{"compound": "MgNi2Si2", "space_group": "C2/m, monoclinic", "method": "ML-DFT-r2SCAN", "interband part of Im ε(ω) at a photon energy of 5 eV": 9.1}
{"compound": "CFe3Si", "space_group": "Cmcm, orthorhombic", "method": "ML-DFT-r2SCAN", "vib. free energy (298 K) [meV per atom]": 32}
{"compound": "Al2GeSb4Zn", "space_group": "Pmn21, orthorhombic", "method": "ML-r²SCAN+rVV10 and r²SCAN", "highest electromechanical coupling k² in the thickness-shear mode [%]": 0.1}
{"compound": "Ga2GeIr2Rh3SbTa2", "space_group": "R3m, rhombohedral", "method": "ML-DFT-r2SCAN", "unscreened intraband plasma energy [eV]": 2.26}